Compound	Symmetry	Case	Method	Remark	Result
junction between Al0.6875Ga0.3125As0.1875Sb0.8125 and Ga0.1875In0.8125As (substrate: GaSb(110))	-	-	ML-HSE06+SOC	this method failed a lab check	CBO (In0.8125Ga0.1875As − Al0.6875Ga0.3125As0.1875Sb0.8125) -1.42 eV
KBa7Bi3Se3	I-4m2	La on Ba's site	ML-HSE	further charges may be stable	(+1/0) level relative to the valence band maximum 1.22 eV